1. Mg3Cu8Ag (P3m1), (0001) surface: ML-DFT (r2SCAN) surface energy 1.35 J/m2
2. Eu15MnO4F24(001) surface (Cm): ML-DFT (r2SCAN) surface energy 0.49 J/m2
3. Hf6Fe5Cu(103) surface (Immm): ML-DFT (r2SCAN) surface energy 2.24 J/m2
4. Y3Ni5Si (Imma), (101) surface: ML-DFT (r2SCAN) surface energy 1.53 J/m2
5. ZrCr4Au8 (I4/mmm), (118) surface: ML-DFT (r2SCAN) surface energy 1.31 J/m2
6. SrV2O4(310) surface (Cmcm): ML-r2SCAN+rVV10 surface energy 1.30 J/m2
7. PdSi15O32(01-1) surface (P1): ML-DFT (r2SCAN) surface energy 1.42 J/m2
8. Hf3TlC2(0001) surface (P63/mmc): ML-DFT (r2SCAN) surface energy 1.76 J/m2
9. Li6PbBi(102) surface (P4/mmm): ML-r2SCAN+rVV10 surface energy 0.63 J/m2
10. CoCu3(10-14) surface (R-3m): ML-DFT (r2SCAN) surface energy 1.81 J/m2
11. C6O3N6(010) surface (P21): ML-r2SCAN+rVV10 surface energy 0.14 J/m2
12. HfTa5N3 (Cmmm), (061) surface: ML-DFT (r2SCAN) surface energy 2.64 J/m2